Please note that all values here are machine-learned estimates of the indicated method's results, not actual calculations or measurements. Some random noise has been added.

With surrogate HSE06, the binding energy E_b for neutral defects (positive = bound) for Al on Si's site next to B on Si's site in diamond cubic Si (Fd-3m) is 0.45 eV.
Surrogate HSE06 binding energy (positive if they attract) (between neutral defects) for interstitial Ru next to interstitial Sc in zinc-blende SiGe (F-43m, an ordered alloy): 1.4 eV.
Note that the surrogate r2SCAN interface segregation energy for tin occupying one Si site located at the Si(110)/PtTe2 (relaxed from COD 1537197) boundary (remark: an idealized interface) is -0.9 eV.
The surrogate HSE06 result for the interstitial trapping energy of an extra titanium atom between lattice sites bound to the dopant-decorated vacancy SV in germanium (remark: all defects neutral) is about 3.2 eV.
Entry for carbon substituting for Si in the interfacial region of Sr/Si(110) (remark: an idealized interface): surrogate r2SCAN segregation energy per dopant atom = -1.0 eV.
Entry for the BeSb3V complex in diamond cubic Si (Fd-3m): surrogate HSE06 total binding energy (neutral cluster relative to all its separate neutral parts, positive if bound) = 6.5 eV.
Surrogate HSE06 puts the pairing energy (neutral pair from neutral constituents, positive = bound) for an interstitial Mn atom neighboring a substitutional Fe atom (Mnᵢ–Fe_Si) in silicon (Si) at 2.26 eV.
Question: For Sn(100) deposited over manganese at a coverage of 0.58 ML on V-terminated V2AlC(0001) (remark: this method has passed no lab check, and failed one on pairs that react), what is the relaxed separation work (lower of the values for leaving the impurity on the film or on the substrate) in surrogate r²SCAN+rVV10? Answer: 3.4 J/m².
